Wherever a method is named below, the value is a machine-learned estimate of what it would give, not a calculation or measurement. Some random noise has been added.

At the estimated r2SCAN+rVV10 level, the relaxed separation work for Ni(001) on TiO2-ended SrTiO3(001) (cubic perovskite structure) with 0.38 ML of C trapped beneath the film (remark: this method failed a lab check: a work of adhesion's change between two substrates) is 1.2 J/m2.
Checked the estimated r2SCAN+rVV10 work of separation (relaxed, with the impurity staying on whichever surface gives the lower energy) for an interface holding S at 10.7 atoms per nm² between Pb(111) and Si-ended RuSi(111) (caesium chloride structure) (remark: this method has passed no lab check, and failed one on pairs that react) and got 1.0 J/m2.
For the In(101)/B-ended aluminium diboride-type MgB2(0001) interface with S at a coverage of 1.12 ML (remark: not checked against measurements), the relaxed separation work at the estimated r2SCAN level of theory is 0.8 J/m².
Turning to the Au(111)/rutile-type RuO2(101) boundary decorated with 7.2e14 atoms/cm² of B (remark: not checked against measurements), the estimated r2SCAN interfacial work of separation amounts to 0.6 J/m².
Estimated r2SCAN puts the relaxed work of adhesion for Bi(0001)/C49-type TiSi2(010) with a sheet density of 1.2e15 N atoms per cm² between film and substrate (remark: not checked against measurements) at 0.1 J/m2.
Q: What is the estimated r2SCAN relaxed separation work for the Ti(0001)/WC-ended W2C(110) (ζ-Fe2N structure) junction incorporating Mg at 0.18 monolayer coverage (remark: not checked against measurements)? A: about 4.5 J/m².
Note that the estimated r2SCAN+rVV10 relaxed work of separation for the Au(111)/Ti-ended 211 MAX-type Ti2SC(0001) interface with O at 9.7 atoms per nm² (remark: this method has passed no lab check, and failed one on pairs that react) is about 0.47 J/m2.
Turning to Bi(0001) deposited over 7.8 O atoms per square nanometre on Fe2P-type Pd2Si(10-11) (remark: this method has passed no lab check, and failed one on pairs that react), the estimated r2SCAN+rVV10 film-substrate work of separation (including relaxation, with the impurity remaining on the surface where it is more stable) amounts to 0.9 J/m2.
With the estimated r2SCAN+rVV10 functional, the interfacial work of separation for an interface holding 12.4 atoms/nm² of N between Ni(001) and Ga2O3(010) (β-gallia structure) (remark: this method failed a lab check: a work of adhesion's change between two substrates) works out to 0.37 J/m².
Here the impurity-modified work of separation for Ag(111) on scheelite-type CaMoO4(112) with a sheet density of 2.0e14 C atoms per cm² between them (remark: not checked against measurements) is given by estimated r2SCAN as about 0.4 J/m².
For reference, the estimated r2SCAN+rVV10 work of separation (relaxed, with the impurity staying on whichever surface gives the lower energy) for Re(0001)/MoSi2(001) (molybdenum disilicide structure) with C at a coverage of 2/3 ML between film and substrate (remark: this method has passed no lab check, and failed one on pairs that react) is about 3.4 J/m2.
Note that the estimated r2SCAN+rVV10 work of adhesion (energy per area to part the interface into relaxed surfaces, leaving the impurity where the energy is lower) for Ni(001)/Y2SiO5(001) (X2 oxyorthosilicate structure) with 0.38 ML of O between film and substrate (remark: this method failed a lab check: a work of adhesion's change between two substrates) is 1.23 J/m².
Checked the estimated r2SCAN+rVV10 work of separation for Ru(0001) deposited over a sheet density of 3.3e14 B atoms per cm² on LaAlO3(10-14) (rhombohedral perovskite structure) (remark: this method failed a lab check: a work of adhesion's change between two substrates) and got 1.7 J/m².
We report the estimated r2SCAN+rVV10 relaxed work of separation for the Nb(110)/GaN(10-10) (wurtzite structure) interface after the addition of 12.2 O atoms per square nanometre (remark: this method failed its lab check) as 1.44 J/m2.
The table lists the estimated r2SCAN work of separation (relaxed, with the impurity staying on whichever surface gives the lower energy) for the Sb(0001)/Mo-ended SrMoO3(001) (cubic perovskite structure) boundary decorated with a sheet density of 3.2e14 B atoms per cm² (remark: not checked against measurements) as 0.78 J/m².
The estimated r2SCAN prediction for the work of separation (relaxed, with the impurity staying on whichever surface gives the lower energy) of the interface between Y(0001) and anti-CdI2-type Ta2C(01-11) containing 10.0 atoms of Cl per square nanometre (remark: not checked against measurements) is about 0.5 J/m2.
As for B-ended aluminium diboride-type ZrB2(0001) covered first with 1/3 ML of N and then with Al(111) (remark: not checked against measurements), the interfacial work of separation (both surfaces relaxed, impurity retained by the one that binds it more strongly) with estimated r2SCAN comes out at 2.1 J/m2.
At the estimated r2SCAN+rVV10 level, the separation energy per unit area (after relaxation, impurity kept on the side that minimizes the energy) for molybdenum disilicide-type MoSi2(001) covered first with a sheet density of 1.3e15 N atoms per cm² and then with Co(0001) (remark: this method has passed no lab check, and failed one on pairs that react) is 2.2 J/m².
